Q: What does ML-r2SCAN give for Hf₃Ti₉Fe₄Ni₈ in R3̄?
A: The Drude plasma frequency is 1.87 eV.

Q: What does ML-r2SCAN give for Pt2RhSb in P4/mmm?
A: The predicted bandgap is 0.00 eV.